Output of a DFT surrogate for known or invented materials:

According to ML-r²SCAN on a learned potential's paths, Na diffusion via vacancies in orthorhombic Na₂Tb₂CdGeS₃O₄ (Ima2) (ion charge: 1, path: the easiest) has a migration barrier of 0.6 eV.
At the ML-r²SCAN+D3 level, amorphous germanium-silicon-arsenic-selenium (10 at.% Ge, 16 at.% Si, 20 at.% As and 54 at.% Se) (remark: a learned potential made the glass) shows an estimated band gap excluding tail states of 1.8 eV.
According to ML-PBEsol+U, orthorhombic C₃H₉N₃O₂ (P2₁2₁2₁) has a total (electronic + ionic) dielectric constant of 4.3.
At the ML-HSE06 level, Cs9(CN)2Br7 (P31m) shows an estimated E_g of 5.4 eV.